Surrogate-model predictions

{"compound": "AuSn (0001) [P6₃/mmc] covered by RuO₂ (101) [P4₂/mnm]", "method": "ML-r2SCAN+rVV10", "separation work [J/m^2]": 1.41}
{"compound": "NdAlO₃ (10-14) [R-3c] covered by Lu₂WO₆ (101) [P2/c]", "method": "ML-r2SCAN+rVV10", "separation work [J/m^2]": 2.37}
{"compound": "Fm-3m Ag(111) on Pm-3m PdCu3(100)", "method": "ML-r2SCAN+rVV10", "separation work [J/m^2]": 2.86}
{"compound": "CaSnO₃ (001) [Pnma] covered by Fe₃Al (110) [Fm-3m]", "method": "ML-r2SCAN+rVV10", "remark": "this method failed a lab check: work of separation", "separation work [J/m^2]": 2.94}
{"compound": "CaCN₂ (11-20) [R-3m] covered by BN (0001) [P6₃/mmc]", "method": "ML-r2SCAN+rVV10", "separation work [J/m^2]": 0.37}
{"compound": "K₂HgO₂ (001) [I4/mmm] covered by TiIr₃ (100) [Pm-3m]", "method": "ML-r2SCAN+rVV10", "remark": "this method failed a lab check: work of separation", "separation work [J/m^2]": 0.66}
{"compound": "Fm-3m HoS(100) on Pmn21 Cu2MgSiS4(010)", "method": "ML-r2SCAN+rVV10", "remark": "this method failed a lab check: work of separation", "separation work [J/m^2]": 0.78}
{"compound": "SnF₃ (100) [Fm-3m] covered by TiB (001) [Pnma]", "method": "ML-r2SCAN+rVV10", "remark": "this method failed a lab check: work of separation", "separation work [J/m^2]": 3.49}
{"compound": "RbTmO₂ (10-14) [R-3m] covered by W (111) [Im-3m]", "method": "ML-r2SCAN+rVV10", "remark": "this method failed a lab check: work of separation", "separation work [J/m^2]": 1.78}
{"compound": "Cmce CoGe2(201) on P-421c Pd4S(100)", "method": "ML-r2SCAN+rVV10", "separation work [J/m^2]": 3.18}
{"compound": "PtGe₂ (010) [Pnnm] covered by MgB₂ (10-11) [P6/mmm]", "method": "ML-r2SCAN+rVV10", "separation work [J/m^2]": 1.91}
{"compound": "P-4m2 AlGaAs2(001) [zincblende (100)] on I-42d MgSiAs2(001)", "method": "ML-r2SCAN+rVV10", "separation work [J/m^2]": 1.42}